Within ML-r2SCAN, GdV7ZnRu2 (C2/m) is found to have an estimated band gap of 0.00 eV.